orthorhombic Au2BaS2Te2Zn (space group Fmm2) by ML-r2SCAN (remark: without LO-TO splitting) -> highest Γ-point phonon frequency 311 cm-1
tetragonal MgN2Sn (1 1 2) (space group I-42d) by ML-PBEsol -> surface energy γ 2.1 J m⁻²
trigonal Ba7GeO88Sb32 (space group P312) by ML-HSE06 -> predicted electronic band gap 3.7 eV
monoclinic ordered SnS0.25Se0.75 (space group Pm) by ML-r²SCAN+rVV10 -> electron effective mass m* 0.3 m_e
Al3O3P (space group R-3m), interstitial P by ML-r²SCAN with HSE06 band edges (remark: further charges may be stable) -> charge-state transition level (+/0) referenced to the VBM 1.8 eV
amorphous Te0.13Se0.87 by an ML model of a learned potential -> mass per unit volume 4.4 g/cm³
Al0.875In0.125Sb/In0.625Al0.375As0.75Sb0.25 interface on Al0.5Ga0.5Sb(001) by ML-HSE06+SOC (remark: this method failed a lab check) -> valence band offset ΔEv (positive if lower in In0.625Al0.375As0.75Sb0.25) 0.2 eV
tetragonal Ca3OSn (space group P4/n), neutral calcium monovacancy, Ca-rich by ML-r2SCAN -> formation enthalpy 1.9 eV
Ta(110)/SnO2(100) by ML-r²SCAN+rVV10 with HSE06 band edges -> Schottky barrier height for electrons -0.5 eV
Ba2Ge (space group Pnma), B on Ge's site, in the growth that favours it most by ML-r²SCAN with HSE06 band edges (remark: further charges may be stable) -> defect formation enthalpy with the Fermi energy at midgap 2.2 eV
amorphous Ga88W12 oxide by ML-r²SCAN+rVV10 (remark: a learned potential made the glass) -> density (d) 5.4 g/cm³
orthorhombic BaS3SrZn (space group Cmcm) by ML-r2SCAN -> high-frequency relative permittivity 4.7